# Machine-learning estimates for known or invented materials (not calculations)

Calculations on Ca6La4NpTi3O20 (P-1) with ML-r2SCAN shifted to the HSE06 gap yield an efficiency of an ideal solar cell 0.5 μm thick by direct absorption of 2.7 %.

Calculations on BeZrN2 (Pmna) with ML-r2SCAN shifted to the HSE06 gap yield an efficiency of an ideal solar cell 0.5 μm thick by direct absorption of 5.0 %.

With ML-r2SCAN+U shifted to the HSE06 gap, we obtain for CaHfO(PO4) (C2/c, monoclinic) an efficiency of an ideal solar cell 0.5 μm thick by direct absorption of 1.1 %.

With ML-r2SCAN shifted to the HSE06 gap, we obtain for Y2CaB8O16 (P21/c) an efficiency of an ideal solar cell 0.5 μm thick by direct absorption of 0.0 %.

With ML-r2SCAN shifted to the HSE06 gap, we obtain for KPHSe3 (C2/m, monoclinic) an efficiency of an ideal solar cell 0.5 μm thick by direct absorption of 11.6 %.

With ML-r2SCAN+rVV10 shifted to the HSE06 gap, we obtain for C17H13F2NO4 (P-1, triclinic) an efficiency of an ideal solar cell 0.5 μm thick by direct absorption of 1.4 %.

Calculations on magnesium fluoride (Pbca, orthorhombic) with ML-r2SCAN shifted to the HSE06 gap yield an efficiency of an ideal solar cell 0.5 μm thick by direct absorption of 0.0 %.

With ML-r2SCAN shifted to the HSE06 gap, we obtain for FrRu(SO4)2 (C2/m, monoclinic) an efficiency of an ideal solar cell 0.5 μm thick by direct absorption of 3.5 %.

Calculations on CsTl2NbSe4 (I-42m) with ML-r2SCAN+rVV10 shifted to the HSE06 gap yield an efficiency of an ideal solar cell 0.5 μm thick by direct absorption of 5.1 %.

Calculations on KAsClF3 (P-1) with ML-r2SCAN shifted to the HSE06 gap yield an efficiency of an ideal solar cell 0.5 μm thick by direct absorption of 0.0 %.

With ML-r2SCAN+rVV10 shifted to the HSE06 gap, we obtain for cesium tetrathiotungstate (Pnma, orthorhombic) an efficiency of an ideal solar cell 0.5 μm thick by direct absorption of 4.0 %.

Calculations on Cd2Sn2GeTe3SeS (P3m1) with ML-r2SCAN shifted to the HSE06 gap yield an efficiency of an ideal solar cell 0.5 μm thick by direct absorption of 20.2 %.

With ML-r2SCAN shifted to the HSE06 gap, we obtain for Ba2Sr4Y4Zr4O19 (C2) an efficiency of an ideal solar cell 0.5 μm thick by direct absorption of 20.7 %.

Calculations on BeB4O7 (Cm, monoclinic) with ML-r2SCAN shifted to the HSE06 gap yield an efficiency of an ideal solar cell 0.5 μm thick by direct absorption of 0.0 %.

With ML-r2SCAN+rVV10 shifted to the HSE06 gap, we obtain for Fr3Hg3PI3Br6 (P-1, triclinic) an efficiency of an ideal solar cell 0.5 μm thick by direct absorption of 10.8 %.

Calculations on K2ScBe4InF16 (Pmmn, orthorhombic) with ML-r2SCAN shifted to the HSE06 gap yield an efficiency of an ideal solar cell 0.5 μm thick by direct absorption of 0.0 %.

With ML-r2SCAN shifted to the HSE06 gap, we obtain for AgZr(BO3)2 (Cc, monoclinic) an efficiency of an ideal solar cell 0.5 μm thick by direct absorption of 23.7 %.

With ML-r2SCAN+rVV10 shifted to the HSE06 gap, we obtain for Cs2NaAlBr6 (P-3m1) an efficiency of an ideal solar cell 0.5 μm thick by direct absorption of 0.0 %.

Calculations on K3La3ZrS8 (R-3m, rhombohedral) with ML-r2SCAN shifted to the HSE06 gap yield an efficiency of an ideal solar cell 0.5 μm thick by direct absorption of 2.7 %.

With ML-r2SCAN+rVV10 shifted to the HSE06 gap, we obtain for KRb4Tl7Br12 (P1, triclinic) an efficiency of an ideal solar cell 0.5 μm thick by direct absorption of 0.4 %.

Calculations on C22H26Cl2N6La (P-1, triclinic) with ML-r2SCAN+rVV10 shifted to the HSE06 gap yield an efficiency of an ideal solar cell 0.5 μm thick by direct absorption of 0.3 %.

Calculations on SnZn2I8 (C2/m, monoclinic) with ML-r2SCAN+U+rVV10 shifted to the HSE06 gap yield an efficiency of an ideal solar cell 0.5 μm thick by direct absorption of 24.8 %.

With ML-r2SCAN+rVV10 shifted to the HSE06 gap, we obtain for C4H8Cl2OsO3 (C2/c, monoclinic) an efficiency of an ideal solar cell 0.5 μm thick by direct absorption of 0.7 %.

Calculations on Bi8Ge7RuTe20 (Cm) with ML-r2SCAN+rVV10 shifted to the HSE06 gap yield an efficiency of an ideal solar cell 0.5 μm thick by direct absorption of 18.9 %.